Rough figures, taken from calculations and perturbed at random

## silicon, In_Si-In_Si pair
approximate HSE06 results
binding energy of the 0 complex: 0.59 eV